| Formula | Symmetry | Theory | Remark | Result |
|---|---|---|---|---|
| NiAl(110)/TiO₂(101) (rutile type) | - | ML-r2SCAN+rVV10 with HSE06 band edges | - | n-type Schottky barrier 0.39 eV |
| amorphous HfO₂ covered by largely disordered MgTi, with 7 interfacial O atoms per nm² | - | ML-r2SCAN meta-GGA | a learned potential made the glass; this method failed a lab check | gate electrode EWF 3.42 eV |
| Mg₂Cu₃Au₄ | No. 12 | ML-r2SCAN meta-GGA | - | plasma frequency ω_p 7.28 eV |
| Li₂ScNpS₄ | No. 10 | ML-HSE06 hybrid DFT | - | estimated band gap 1.05 eV |